Estimated by a model fitted to DFT

[surrogate DFT-HSE06] InGaZnO4 (P2/m), Mg on Ga's site next to Sr on In's site, an ordered alloy: E_b (Mg_{Ga}^{0} + Sr_{In}^{0} ⇌ (Mg_{Ga}–Sr_{In})^{0}, energy released on pairing) = 0.3 eV
[ML-estimated DFT-HSE06] hafnon (HfSiO4), complex formed by a scandium-for-silicon substitution and a silver-for-silicon substitution: E_b (Ag_{Si}^{-1} + Sc_{Si}^{-1} ⇌ (Ag_{Si}–Sc_{Si})^{-2}, energy released on pairing) = 0.07 eV
[estimated DFT-HSE06] rutile SnO2, complex formed by a fluorine interstitial defect and a silver-for-tin substitution: E_b (Ag_{Sn}^{-2} + F_{i}^{-1} ⇌ (Ag_{Sn}–F_{i})^{-3}, energy released on pairing) = -0.09 eV
[estimated DFT-HSE06] alpha-quartz SiO2, complex formed by a zinc-for-silicon substitution and a sodium-for-silicon substitution: E_b (Fermi level in the middle of the gap, energy released on pairing) = -0.64 eV
[ML-DFT-HSE06] cubic Y2O3 (Ia-3, #206), complex formed by a titanium-for-yttrium substitution and a calcium-for-yttrium substitution: E_b (Ca_{Y}^{-1} + Ti_{Y}^{0} ⇌ (Ca_{Y}–Ti_{Y})^{-1}, energy released on pairing) = 0.14 eV
[surrogate DFT-HSE06] 4H-SiC (P6_3mc, #186), complex formed by the carbon vacancy and an arsenic-for-carbon substitution: E_b (As_{C}^{+1} + V_{C}^{-1} ⇌ (As_{C}–V_{C})^{0}, energy released on pairing) = 1.66 eV
[ML-DFT-HSE06] C (Fd-3m), Sb on C's site next to interstitial H: E_b (Sb_{C}^{+1} + H_{i}^{-1} ⇌ (Sb_{C}–H_{i})^{0}, energy released on pairing) = 1.16 eV
[ML-estimated DFT-HSE06] α-Al2O3 (R-3c, #167), complex formed by a fluorine interstitial defect and a molybdenum-for-aluminum substitution: E_b (Mo_{Al}^{-2} + F_{i}^{-1} ⇌ (Mo_{Al}–F_{i})^{-3}, energy released on pairing) = -0.31 eV
[estimated DFT-HSE06] monoclinic HfO2 (P21/c), interstitial Cu next to interstitial O: E_b (neutral pair from neutral constituents, energy released on pairing) = 3.91 eV
[ML-estimated DFT-HSE06] 2H-MoS2 (P6_3/mmc, #194), complex formed by a germanium-for-molybdenum substitution and a fluorine-for-sulfur substitution: E_b (F_{S}^{0} + Ge_{Mo}^{-1} ⇌ (F_{S}–Ge_{Mo})^{-1}, energy released on pairing) = 1.31 eV
[surrogate DFT-HSE06] h-BN (P63/mmc), B on N's site next to Sc on B's site: E_b (B_{N}^{0} + Sc_{B}^{0} ⇌ (B_{N}–Sc_{B})^{0}, energy released on pairing) = 0.59 eV
[ML-estimated DFT-HSE06] rhombohedral LaAlO3 (R-3c), Mn on La's site next to interstitial Cr: E_b (Mn_{La}^{-1} + Cr_{i}^{0} ⇌ (Mn_{La}–Cr_{i})^{-1}, energy released on pairing) = 1.46 eV